Surrogate-model predictions

[estimated DFT-HSE06] ZB gallium arsenide, Cl_As-Si_As pair: binding energy (positive if they attract) (Cl_As(0) + Si_As(-1) → Cl_As–Si_As(-1)) = 0.17 eV
[surrogate DFT-HSE06] cassiterite (tin dioxide), N_O-Si_Sn pair: binding energy (positive if they attract) (N_O(-1) + Si_Sn(0) → N_O–Si_Sn(-1)) = -0.13 eV
[ML-predicted DFT-HSE06] alpha-alumina (R-3c), Ca_Al-Te_O pair: binding energy (positive if they attract) (between neutral defects) = 2.32 eV
[ML-predicted DFT-HSE06] ZnTe (F-43m), interstitial Be next to interstitial H: binding energy (positive if they attract) (between neutral defects) = 2.01 eV
[ML-DFT-HSE06] zinc-blende cadmium telluride (F-43m), Re_Cd-Ti_Cd pair: binding energy (positive if they attract) (Re_Cd(+1) + Ti_Cd(+1) → Re_Cd–Ti_Cd(+2)) = -0.12 eV
[ML-estimated DFT-HSE06] ferroelectric orthorhombic hafnium oxide, Te_O-H_i pair: binding energy (positive if they attract) (Fermi level at the host's own trapped hole's level) = -0.95 eV
[ML-DFT-HSE06] 2H-tungsten diselenide, Al_W-Lu_W pair: binding energy (positive if they attract) (Al_W(0) + Lu_W(0) → Al_W–Lu_W(0)) = 1.14 eV
[surrogate DFT-HSE06] hexagonal lanthanum oxide, Ca_La-Co_i pair: binding energy (positive if they attract) (Ca_La(-1) + Co_i(+3) → Ca_La–Co_i(+2)) = 0.88 eV
[ML-predicted DFT-HSE06] α-quartz SiO2 (P3221), vacancy of O next to interstitial K: binding energy (positive if they attract) (between neutral defects) = 1.57 eV
[estimated DFT-HSE06] 4H-SiC (P63mc), Be on Si's site next to Zr on C's site: binding energy (positive if they attract) (Fermi level at mid-gap) = 2.54 eV
[estimated DFT-HSE06] hafnon (hafnium silicate), La_Hf-S_O pair: binding energy (positive if they attract) (Fermi level at the conduction band's bottom) = -0.29 eV
[estimated DFT-HSE06] alpha-gallium nitride, Hf_Ga-S_N pair: binding energy (positive if they attract) (Hf_Ga(+1) + S_N(+1) → Hf_Ga–S_N(+2)) = -0.75 eV